Learned estimates of DFT results for materials that may not exist (not calculations).

We ran ML-r2SCAN on Se₈O₁₅ (C2, No. 5) and found that its ε_elec from r2SCAN is 3.86.